Estimated by a model fitted to DFT

| formula | method | remark | result |
|---|---|---|---|
| tantalum hemicarbide (0001) grown on tantalum carbide (100) | ML-predicted r2SCAN+rVV10 | - | work of separation per unit area 4 J/m² |
| tantalum dioxide (101) grown on chromium aluminum carbide (0001) | ML-predicted r2SCAN+rVV10 | - | work of separation per unit area 4 J/m² |
| pentatitanium trisilicide (10-11) grown on thallium indium ditelluride (100) | ML-predicted r2SCAN+rVV10 | this method failed a lab check: work of separation | work of separation per unit area 1.6 J/m² |
| Fm-3m Pd(100) on P63/mmc AuSn(0001) | ML-predicted r2SCAN+rVV10 | - | work of separation per unit area 3.1 J/m² |
| zinc selenide (110) grown on magnesium silicide (111) | ML-predicted r2SCAN+rVV10 | - | work of separation per unit area 0.6 J/m² |
| P63/mmc Sr(10-10) on P-3m1 CaCd2Sb2(01-11) | ML-predicted r2SCAN+rVV10 | this method failed a lab check: work of separation | work of separation per unit area 1.4 J/m² |
| scandium antimonide (100) grown on CaCd2P2(10-11) | ML-predicted r2SCAN+rVV10 | this method failed a lab check: work of separation | work of separation per unit area 0.8 J/m² |
| tetragonal yttrium disilicide (001) grown on Ba2ZnN2(001) | ML-predicted r2SCAN+rVV10 | this method failed a lab check: work of separation | work of separation per unit area 1.1 J/m² |
| I41/amd Sn(100) on Fm-3m SnTe(100) | ML-predicted r2SCAN+rVV10 | this method failed a lab check: work of separation | work of separation per unit area 0.6 J/m² |
| I4/m Nb5Te4(110) on P42/mnm ZnF2(110) | ML-predicted r2SCAN+rVV10 | this method failed a lab check: work of separation | work of separation per unit area 0.7 J/m² |
| Zr3AlN(001) grown on Zr5Si3(10-10) | ML-predicted r2SCAN+rVV10 | - | work of separation per unit area 3.1 J/m² |
| I4/mcm RbN3(100) on C2/m AlNbO4(001) | ML-predicted r2SCAN+rVV10 | - | work of separation per unit area 0.6 J/m² |
| I4/mmm WSi2(001) on R-3c Ni3C(10-14) | ML-predicted r2SCAN+rVV10 | - | work of separation per unit area 4.9 J/m² |
| Fd-3m YPt2(110) on Cmcm TlI(001) | ML-predicted r2SCAN+rVV10 | this method failed a lab check: work of separation | work of separation per unit area 1 J/m² |
| sodium(100) grown on calcium peroxide (001) | ML-predicted r2SCAN+rVV10 | this method failed a lab check: work of separation | work of separation per unit area 0.9 J/m² |
| tantalum(V) nitride (011)–AgMg(110) interface | ML-predicted r2SCAN+rVV10 | this method failed its lab check | interface separation energy 1.1 J/m² |
| niobium carbide (100) grown on lead telluride (110) | ML-predicted r2SCAN+rVV10 | this method failed a lab check: work of separation | work of separation per unit area 0.9 J/m² |
| LaRh(001) grown on indium phosphide (110) | ML-predicted r2SCAN+rVV10 | this method failed a lab check: work of separation | work of separation per unit area 2.1 J/m² |
| LuPd(111) grown on Sc3InN(111) | ML-predicted r2SCAN+rVV10 | - | work of separation per unit area 2.7 J/m² |
| Nb3Pt(100) grown on LaNi2(100) | ML-predicted r2SCAN+rVV10 | - | work of separation per unit area 4 J/m² |
| copper indium diselenide (101) grown on bismuth diselenide (100) | ML-predicted r2SCAN+rVV10 | - | work of separation per unit area 0.6 J/m² |
| Pm-3m HoRh(100) on P4/nmm Ta2Se(001) | ML-predicted r2SCAN+rVV10 | - | work of separation per unit area 1.9 J/m² |
| cobalt monoboride (001) grown on AlB2-type yttrium disilicide (10-11) | ML-predicted r2SCAN+rVV10 | - | work of separation per unit area 3.5 J/m² |
| bcc tungsten(110) grown on copper germanide (001) | ML-predicted r2SCAN+rVV10 | - | work of separation per unit area 3.7 J/m² |
| scandium monogermanide (111) grown on aluminum phosphide (110) | ML-predicted r2SCAN+rVV10 | this method failed a lab check: work of separation | work of separation per unit area 1.2 J/m² |
| ZrRu(100) grown on Nb2Se(001) | ML-predicted r2SCAN+rVV10 | - | work of separation per unit area 2.8 J/m² |
| cobalt monoboride (001) grown on Sr3SnO(100) | ML-predicted r2SCAN+rVV10 | - | work of separation per unit area 2.4 J/m² |
| TiRu(100) grown on CaAg(001) | ML-predicted r2SCAN+rVV10 | - | work of separation per unit area 2.6 J/m² |
| P-31m Ta2N(0001) on Fd-3m PrPt2(111) | ML-predicted r2SCAN+rVV10 | - | work of separation per unit area 4 J/m² |
| ruthenium(10-11) grown on Hf5Te4(100) | ML-predicted r2SCAN+rVV10 | - | work of separation per unit area 2.9 J/m² |
| LaCu2(0001) grown on Sb2TeSe2(0001) | ML-predicted r2SCAN+rVV10 | this method failed a lab check: work of separation | work of separation per unit area 1.5 J/m² |
| fcc cobalt(110) grown on YCu5(0001) | ML-predicted r2SCAN+rVV10 | - | work of separation per unit area 3.7 J/m² |